Machine-learning estimates, not calculations

{"formula": "P6/mmm vanadium diboride (10-12) with a Fm-3m scandium antimonide (100) overlayer", "xc": "ML-predicted r²SCAN+rVV10", "work of separation [J/m²]": 2.81}
{"formula": "Fm-3m Co2MnSn(110) with a P6_3/mmc Ta2AlC(0001) overlayer", "xc": "ML-predicted r²SCAN+rVV10", "work of separation [J/m²]": 4.73}